Properties predicted by machine learning (not calculations).

Calculations on LaLuO3/KNbO3 on YLuO3(001) with an ML model of a dielectric-dependent hybrid + SOC (remark: this method failed a lab check) yield an Ec(second layer) - Ec(first layer) of -3.97 eV.
With an ML model of a dielectric-dependent hybrid + SOC, we obtain for La₀.₅Bi₀.₅Al₀.₅Sc₀.₅O₃/YScO₃ on a (001) SrTiO₃ substrate (remark: this method failed a lab check) an Ec(second layer) - Ec(first layer) of 2.38 eV.
Calculations on LaGa0.25Sc0.75O3/BaTiO3 on YSc0.25In0.75O3(001) with an ML model of a dielectric-dependent hybrid + SOC (remark: this method failed a lab check) yield an Ec(second layer) - Ec(first layer) of -2.94 eV.
Calculations on β-Al₁.₂₅In₀.₅Ga₀.₂₅O₃/β-AlIn₀.₂₅Ga₀.₇₅O₃ on a (010) β-Al₀.₇₅In₀.₅Ga₀.₇₅O₃ substrate with an ML model of a dielectric-dependent hybrid + SOC (remark: this method failed a lab check) yield an Ec(second layer) - Ec(first layer) of 0.17 eV.
Calculations on YScO₃/NaTa₀.₅Sb₀.₅O₃ on a (001) SrTiO₃ substrate with an ML model of a dielectric-dependent hybrid + SOC (remark: this method failed a lab check) yield an Ec(second layer) - Ec(first layer) of -2.05 eV.
Calculations on AgTaO₃/Ca₀.₅Pb₀.₅Sn₀.₅Ti₀.₅O₃ on a (001) BaTiO₃ substrate with an ML model of a dielectric-dependent hybrid + SOC (remark: this method failed a lab check) yield an Ec(second layer) - Ec(first layer) of 0.68 eV.
With an ML model of a dielectric-dependent hybrid + SOC, we obtain for BaTiO3/KNb0.5Sb0.5O3 on SrTiO3(001) (remark: this method failed a lab check) an Ec(second layer) - Ec(first layer) of 0.93 eV.
Calculations on KNbO3/LaAlO3 on SrTiO3(001) with an ML model of a dielectric-dependent hybrid + SOC (remark: this method failed a lab check) yield an Ec(second layer) - Ec(first layer) of 2.55 eV.
With an ML model of a dielectric-dependent hybrid + SOC, we obtain for β-(Al₀.₃₇₅Ga₀.₆₂₅)₂O₃/β-Al₁.₅In₀.₂₅Ga₀.₂₅O₃ on a (001) β-AlGaO₃ substrate (remark: this method failed a lab check) an Ec(second layer) - Ec(first layer) of 0.18 eV.
Calculations on NaTa0.25Nb0.75O3/Y0.5Bi0.5ScO3 on BiAl0.5Y0.5O3(001) with an ML model of a dielectric-dependent hybrid + SOC (remark: this method failed a lab check) yield an Ec(second layer) - Ec(first layer) of 1.61 eV.
Calculations on Ba₀.₅Pb₀.₅HfO₃/YScO₃ on a (001) KNb₀.₅Sb₀.₅O₃ substrate with an ML model of a dielectric-dependent hybrid + SOC (remark: this method failed a lab check) yield an Ec(second layer) - Ec(first layer) of 2.27 eV.
With an ML model of a dielectric-dependent hybrid + SOC, we obtain for PbTiO₃/BiGaO₃ on a (001) SrSnO₃ substrate (remark: this method failed a lab check) an Ec(second layer) - Ec(first layer) of 0.46 eV.
Calculations on LaAl₀.₇₅Sc₀.₂₅O₃/LaAl₀.₅Y₀.₅O₃ on a (001) Ba₀.₅Ca₀.₅SnO₃ substrate with an ML model of a dielectric-dependent hybrid + SOC (remark: this method failed a lab check) yield an Ec(second layer) - Ec(first layer) of 0.76 eV.
With an ML model of a dielectric-dependent hybrid + SOC, we obtain for PbTiO₃/BiScO₃ on a (001) Sr₀.₅Pb₀.₅TiO₃ substrate (remark: this method failed a lab check) an Ec(second layer) - Ec(first layer) of 1.06 eV.
With an ML model of a dielectric-dependent hybrid + SOC, we obtain for La₀.₅Bi₀.₅ScO₃/Sr₀.₅Ca₀.₅Zr₀.₂₅Sn₀.₇₅O₃ on a (001) KSbO₃ substrate (remark: this method failed a lab check) an Ec(second layer) - Ec(first layer) of 0.21 eV.
With an ML model of a dielectric-dependent hybrid + SOC, we obtain for β-Al1.5In0.25Ga0.25O3/β-AlGaO3 on β-Al1.5In0.5O3(−201) (remark: this method failed a lab check) an Ec(second layer) - Ec(first layer) of -0.20 eV.
Calculations on β-Al₁.₂₅In₀.₂₅Ga₀.₅O₃/β-(In₀.₁₂₅Ga₀.₈₇₅)₂O₃ on a (001) β-Al₁.₂₅Ga₀.₇₅O₃ substrate with an ML model of a dielectric-dependent hybrid + SOC (remark: this method failed a lab check) yield an Ec(second layer) - Ec(first layer) of -0.88 eV.
With an ML model of a dielectric-dependent hybrid + SOC, we obtain for PbTiO₃/K₀.₅Na₀.₅Nb₀.₅Sb₀.₅O₃ on a (001) LSAT substrate (remark: this method failed a lab check) an Ec(second layer) - Ec(first layer) of 0.96 eV.
With an ML model of a dielectric-dependent hybrid + SOC, we obtain for CaHfO₃/K₀.₅Ag₀.₅Ta₀.₇₅Sb₀.₂₅O₃ on a (001) PrScO₃ substrate (remark: this method failed a lab check) an Ec(second layer) - Ec(first layer) of -2.49 eV.
With an ML model of a dielectric-dependent hybrid + SOC, we obtain for LaGaO₃/LaYO₃ on a (001) NdScO₃ substrate (remark: this method failed a lab check) an Ec(second layer) - Ec(first layer) of 1.44 eV.
Calculations on SrHf0.75Ti0.25O3/AgNbO3 on SrTiO3(001) with an ML model of a dielectric-dependent hybrid + SOC (remark: this method failed a lab check) yield an Ec(second layer) - Ec(first layer) of -1.64 eV.
Calculations on LaScO₃/Ba₀.₅Sr₀.₅HfO₃ on a (001) Ba₀.₅Pb₀.₅Hf₀.₂₅Sn₀.₇₅O₃ substrate with an ML model of a dielectric-dependent hybrid + SOC (remark: this method failed a lab check) yield an Ec(second layer) - Ec(first layer) of -0.56 eV.
Calculations on PbSnO₃/K₀.₅Ag₀.₅Nb₀.₇₅Sb₀.₂₅O₃ on a (001) La₀.₅Bi₀.₅GaO₃ substrate with an ML model of a dielectric-dependent hybrid + SOC (remark: this method failed a lab check) yield an Ec(second layer) - Ec(first layer) of -0.69 eV.
With an ML model of a dielectric-dependent hybrid + SOC, we obtain for NaTa0.75Nb0.25O3/SrHfO3 on SrTiO3(001) (remark: this method failed a lab check) an Ec(second layer) - Ec(first layer) of 2.17 eV.